- TbBi2O4Br (P4/mmm), Pb on Bi's site, in the growth that favours it most: ML-r²SCAN with HSE06 band edges (remark: further charges may be stable) formation energy with Fermi level in mid gap 0.3 eV
- monoclinic HSi2P3 (#9), Si antisite on the P site, growth conditions giving the lowest defect formation energy: ML-r²SCAN with HSE06 band edges (remark: further charges may be stable) formation energy with Fermi level in mid gap 1.2 eV
- cubic Li-Ti-Pd-Ga compound LiTiPdGa (#216), Sm atom occupying a Ti lattice site, growth conditions giving the lowest defect formation energy: ML-r²SCAN with HSE06 band edges (remark: further charges may be stable) formation energy with Fermi level in mid gap 2.0 eV
- tetragonal AgLi2SbSe4 (#121), Sr atom occupying an Ag lattice site, growth conditions giving the lowest defect formation energy: ML-r²SCAN with HSE06 band edges (remark: further charges may be stable) formation energy with Fermi level in mid gap 1.4 eV
- rhombohedral AlBO3 (#167), F atom occupying an O lattice site, growth conditions giving the lowest defect formation energy: ML-r²SCAN with HSE06 band edges (remark: further charges may be stable) formation energy with Fermi level in mid gap 1.4 eV
- orthorhombic thallium silver oxide (Tl3AgO2) (#72), Tl monovacancy, growth conditions giving the lowest defect formation energy: ML-r²SCAN with HSE06 band edges (remark: further charges may be stable) formation energy with Fermi level in mid gap 0.9 eV
- triclinic Sb8Se9S3 (#2), Br at an interstitial site: an ML model of the study of a defect (r²SCAN+rVV10, against HSE06's band edges) (remark: further charges may be stable) defect's formation energy in mid-gap, under the growth that favours it 1.4 eV
- In3AlP4 (P-43m), Mg on In's site, in the growth that favours it most: ML-r²SCAN with HSE06 band edges (remark: further charges may be stable) formation energy with Fermi level in mid gap 0.3 eV